Estimates, from a fitted model

For each compound: ML-estimated static dielectric constant ε(0); ML-estimated modulus of elasticity [GPa]; ML-estimated atomic volume [Å³]; ML-estimated thermal conductivity [W/(cm K)]
Sr8Y7Ta3O26: 21.2 179 14.49 0.0210
TeS3: 11.7 25.5 25.9 0.0160
Mg0.9OSr0.1: 11.2 252 10.19 0.080
SrTi0.1Hf0.9O3: 33.8 239 13.42 0.0389
LaRh0.16Mn0.84O3: 19.3 156 12.22 0.0303
PbTi0.61Zr0.39O3: 315 108 13.41 0.0172
Ge2NiO7Sr2: 9.1 98 14.71 0.0251
Ta5Rb4H4Se2O23: 17.5 80 14.36 0.0118
ZrSi3NiO9: 7.6 171 12.18 0.0351
BeBi2O4: 29.9 80 14.35 0.0180
SrGa2As2O7: 8.1 62 15.85 0.0196
Dy0.06Ga1.94O3: 12.2 215 10.51 0.073
Sm2CdS4: 13.4 62 25.5 0.0234
PbBiCoO5: 27.6 108 13.28 0.0177
Cs2Sr2(SeO4)3: 7.6 40.2 17.92 0.0113
CaSnRuO5: 14.1 146 12.50 0.052
Br3OV: 5.7 15.5 26.8 0.0089
GdH3Zr3O6: 20.1 173 11.65 0.0227
TaTiTbS6: 39.8 73 20.6 0.0163
Sr3MgO4 (No. 225): 13.3 155 15.19 0.0406
Ba1.92Nd0.04Dy0.004Ce0.036MgGe2O7 (No. 113): 8.7 96 16.29 0.0207
Mg2NiPd2O7: 9.8 187 10.51 0.061
Sr2ZnB6O12: 6.8 72 11.25 0.0278
Cd2Si: 22.8 83 21.9 0.074